Estimated by a model fitted to DFT

a trigonal TiTe2(0001)/rhombohedral ZnGeO3(0001) stack was studied in ML-estimated r2SCAN+rVV10 (remark: this method failed a lab check: work of separation), where its ideal work of separation equals 0.41 J m-2.
C2/m TaTe2(20-1) on F-43m ThNiSn(110) was studied in ML-estimated r2SCAN+rVV10 (remark: this method failed a lab check: work of separation), where its ideal work of separation equals 1.19 J m-2.
Within ML-estimated r2SCAN+rVV10, P63/mcm Sc5Ge3(10-11) on Ibam Ti6Ge5(011) is found to have an ideal work of separation of 3.21 J m-2.
a CsCl-type YbIn(110)/rhombohedral Cs2O(0001) stack was studied in ML-estimated r2SCAN+rVV10 (remark: this method failed a lab check: work of separation), where its ideal work of separation equals 0.6 J m-2.
a tetragonal CuAl2(110)/orthorhombic Ca3VN3(010) stack was studied in ML-estimated r2SCAN+rVV10 (remark: this method failed a lab check: work of separation), where its ideal work of separation equals 1.59 J m-2.
Within ML-estimated r2SCAN+rVV10, a hexagonal Pt2Si3(0001)/rhombohedral KTbS2(0001) stack (remark: this method failed a lab check: work of separation) is found to have an ideal work of separation of 0.5 J m-2.
Within ML-estimated r2SCAN+rVV10, a hexagonal PdTe(10-10)/chalcopyrite CuAlTe2(110) stack (remark: this method failed a lab check: work of separation) is found to have an ideal work of separation of 0.94 J m-2.
an α2-Ti3Al(0001)/WC-type ZrTe(10-11) stack was studied in ML-estimated r2SCAN+rVV10, where its ideal work of separation equals 3.03 J m-2.
P4132 Ta3Al2C(100) on Fd-3m MgCu2(110) was studied in ML-estimated r2SCAN+rVV10, where its ideal work of separation equals 3.63 J m-2.
Within ML-estimated r2SCAN+rVV10, Pm-3m LaPb3(111) on Fm-3m Pb(111) is found to have an ideal work of separation of 1.15 J m-2.
a cubic LaZn(110)/cubic ZrRu(100) stack was studied in ML-estimated r2SCAN+rVV10, where its ideal work of separation equals 4.04 J m-2.
Within ML-estimated r2SCAN+rVV10, a D03 LaMg3(111)/tetragonal Ta3B2(100) stack is found to have an ideal work of separation of 3.1 J m-2.
a cubic Nb3Sn(111)/rhombohedral YOF(0001) stack was studied in ML-estimated r2SCAN+rVV10 (remark: this method failed a lab check: work of separation), where its ideal work of separation equals 0.84 J m-2.
a fcc Pd(110)/cubic InP(111)A stack was studied in ML-estimated r2SCAN+rVV10 (remark: this method failed a lab check: work of separation), where its ideal work of separation equals 3 J m-2.
Within ML-estimated r2SCAN+rVV10, Fe(110)/RuO2(110) (remark: this method has passed no lab check, and failed one on pairs that react) is found to have an ideal work of separation of 3.63 J m-2.
a tetragonal NiF2(101)/hexagonal WS2(0001) stack was studied in ML-estimated r2SCAN+rVV10, where its ideal work of separation equals 0.29 J m-2.
a trigonal PtSe2(0001)/monoclinic BiO2(100) stack was studied in ML-estimated r2SCAN+rVV10 (remark: this method failed a lab check: work of separation), where its ideal work of separation equals 0.25 J m-2.
Within ML-estimated r2SCAN+rVV10, a tetragonal CuGaSe2(110)/β-ZrMo2O8(001) stack is found to have an ideal work of separation of 0.6 J m-2.
Pm-3m ScRh3(100) on P-3m1 Ni2In3(10-10) was studied in ML-estimated r2SCAN+rVV10, where its ideal work of separation equals 3.59 J m-2.
a perovskite NdRhO3(100)/rhombohedral InF3(10-14) stack was studied in ML-estimated r2SCAN+rVV10, where its ideal work of separation equals 2.4 J m-2.
an orthorhombic Ta5B6(010)/cubic TiW(100) [bcc (100)] stack was studied in ML-estimated r2SCAN+rVV10, where its ideal work of separation equals 5.41 J m-2.
Within ML-estimated r2SCAN+rVV10, Fm-3m NaBr(110) on P-3m1 SrMg2Sb2(0001) is found to have an ideal work of separation of 0.43 J m-2.
Within ML-estimated r2SCAN+rVV10, a hexagonal BaAg5(10-10)/tetragonal Ba2PbO4(001) stack (remark: this method failed a lab check: work of separation) is found to have an ideal work of separation of 1.09 J m-2.
Within ML-estimated r2SCAN+rVV10, a hexagonal NbB2(11-20)/AuCu3-type TmIn3(111) stack is found to have an ideal work of separation of 2.79 J m-2.
Within ML-estimated r2SCAN+rVV10, a monoclinic Ni3Sn4(100)/cubic Ge(100) stack (remark: this method failed a lab check: work of separation) is found to have an ideal work of separation of 2.45 J m-2.
Within ML-estimated r2SCAN+rVV10, a cubic Rb2TeCl6(100)/rock-salt KI(100) stack is found to have an ideal work of separation of 0.16 J m-2.
a tetragonal CoSn2(101)/hexagonal Dy(0001) stack was studied in ML-estimated r2SCAN+rVV10, where its ideal work of separation equals 2.6 J m-2.
a fluorite-type PrH2(111)/orthorhombic Ba2ZnAs2(110) stack was studied in ML-estimated r2SCAN+rVV10 (remark: this method failed a lab check: work of separation), where its ideal work of separation equals 0.58 J m-2.
Within ML-estimated r2SCAN+rVV10, Pm-3n W(100) on P4/mmm NbRu(101) is found to have an ideal work of separation of 5.41 J m-2.
Within ML-estimated r2SCAN+rVV10, a cubic GaSb(110)/perovskite SrBiO3(10-1) stack is found to have an ideal work of separation of 1.81 J m-2.
Within ML-estimated r2SCAN+rVV10, Pm-3m LaZn(100) on Pm-3m ZrRh3(110) is found to have an ideal work of separation of 4.31 J m-2.
Within ML-estimated r2SCAN+rVV10, a cubic Fe4N(111)/orthorhombic Cu3Ge(100) stack is found to have an ideal work of separation of 3.7 J m-2.